Estimated by a model fitted to DFT

compound & method & remark & work of separation W$_{sep}$ [J m⁻²] \\
\hline
Ti$_{3}$Se$_{4}$(10-10) (P6$_{3}$/m)/InGaN$_{2}$(010) (Pmc2$_{1}$) [wurtzite (10-10)] interface & estimated r2SCAN+rVV10 & this method failed a lab check: work of separation & 1.56 \\
Cmcm TaB(010) on P-3m1 PtS2(0001) & estimated r2SCAN+rVV10 & this method failed a lab check: work of separation & 2.96 \\
MoO$_{2}$(10-1) (P2$_{1}$/c)/PdCoO$_{2}$(0001) (R-3m) interface & estimated r2SCAN+rVV10 & - & 2.69 \\
Ga(010)/ScN(001) interface & estimated r2SCAN+rVV10 & this method failed its lab check & 0.92 \\